Machine-learning estimates, not calculations

| formula | theory | remark | ideal work of separation (W_sep) [J m-2] |
|---|---|---|---|
| face-centered cubic Ni(110)/cubic ZrB12(110) | estimated r²SCAN+rVV10 | - | 4.7 |
| cubic Ir(111)/cubic GaP(100) | estimated r²SCAN+rVV10 | this method failed a lab check: work of separation | 3.68 |
| cubic C(100)/trigonal HfS2(0001) | estimated r²SCAN+rVV10 | - | 1.37 |
| tetragonal WSi2(101)/CaCu5-type YCo5(11-21) | estimated r²SCAN+rVV10 | - | 4.08 |